orthorhombic ScTi$_{3}$N$_{4}$ (space group Cmmm, #65) by ML-DFT (r2SCAN) -> bulk modulus B$_{0}$ 275 GPa
Ga$_{2}$AsP (001)–ScNi interface by ML-DFT (r2SCAN) -> interfacial energy -0.72 J m-2
bilayer PbAs2Se4 by ML-r2SCAN+rVV10 (remark: this method failed a lab check) -> ideal work of separation 0.323 J m-2
largely disordered OsZr/a-ZrO$_{2}$, with 7 O/nm² at the interface by ML-DFT (r2SCAN) (remark: a learned potential made the glass) -> unrelaxed W$_{sep}$ 3.71 J m-2
cubic Mg$_{3}$CdTe$_{4}$ (space group P$\bar{4}$3m, #215) by ML-HSEsol -> static k value 7.8
cubic silver oxide (110) on cubic germanium (110), coincidence cell 3 by ML-r2SCAN+rVV10 with HSE06 band edges -> valence band lineup (Ag$_{2}$O measured from Ge) -1.02 eV
rhombohedral thorium(IV) nitride (Th$_{3}$N$_{4}$) (space group R$\bar{3}$m, #166) by ML-DFT (r2SCAN) -> direction-averaged phonon thermal conductivity of the isotopically pure crystal at 300 K from the Boltzmann transport equation with r2SCAN 5.1 W/(m·K)
tetragonal AgCuZnPbTe$_{4}$ (space group I$\bar{4}$, #82), (102) slab by ML-DFT (r2SCAN) -> surface energy per unit area 0.28 J m-2
tetragonal Sr$_{5}$Mg$_{2}$ (space group I4/mcm, #140) by ML-DFT-PBEsol -> intrinsic resistivity at 300 K 47 uOhm cm
orthorhombic BaLaO$_{2}$I (space group Cmcm, #63) by ML-DFT (r2SCAN) -> static k value 13.1
tetragonal Mn$_{2}$Cd$_{7}$Cu$_{7}$Pt$_{15}$O$_{48}$ (space group I$\bar{4}$, #82) by ML-r2SCAN+U (remark: without LO-TO splitting) -> highest-frequency Γ mode without LO–TO splitting 692 cm^-1
rhombohedral Mg$_{2}$Co$_{6}$NiO$_{12}$ (space group R$\bar{3}$, #148) by ML-DFT (r2SCAN) -> shear modulus 102 GPa